ML estimates for materials that may not exist

TiVMo4 (P4/mmm) was studied in ML-r²SCAN, where its ε″(633 nm) equals 29.9. Within ML-r²SCAN, La2RhCu3P4 (P-4m2) is found to have an ε″(633 nm) of 16.6. tetragonal GeRhRuV (I-4m2) was studied in ML-r²SCAN, where its ε″(633 nm) equals 32.2. Sn3As2Te6 (P-3) was studied in ML-r2SCAN+rVV10, where its ε″(633 nm) equals 21.2. tetragonal MgNiRh4Zn2 (P4/mmm) was studied in ML-r²SCAN, where its ε″(633 nm) equals 23.3. Within ML-r²SCAN, NbCo3Ge2 (P6/mmm) is found to have an ε″(633 nm) of 20.1. S6Ag5Al (Cmmm) was studied in ML-r²SCAN, where its ε″(633 nm) equals 2.3. Within ML-r²SCAN, monoclinic Mg3Pd4Rh2 (C2/m) is found to have an ε″(633 nm) of 20.9. tetragonal Nb4RhZn (P4/mmm) was studied in ML-r²SCAN, where its ε″(633 nm) equals 30.1. Within ML-r²SCAN, tetragonal BPt2RuSc (P4/mmm) is found to have an ε″(633 nm) of 26.9. trigonal Ag2Ba3P4Zn2 (P-3m1) was studied in ML-r²SCAN, where its ε″(633 nm) equals 7.9. Within ML-r²SCAN, Sc3Pd4Bi4 (Immm) is found to have an ε″(633 nm) of 21.7. Ba4Sr2GaAg5 (Cmmm) was studied in ML-r²SCAN, where its ε″(633 nm) equals 7.9. monoclinic Al2Au20Fe6Mg3 (C2/m) was studied in ML-r²SCAN, where its ε″(633 nm) equals 17.6. Within ML-r2SCAN+rVV10, Rh4BiTe3 (I4/mmm) is found to have an ε″(633 nm) of 20.5. orthorhombic Ga3ScZn4 (Pmmm) was studied in ML-r²SCAN, where its ε″(633 nm) equals 35.6.